amorphous Ta71W21Ti8 oxide by ML-r²SCAN+rVV10 (remark: a learned potential made the glass) => ΔE_form -2.85 eV per atom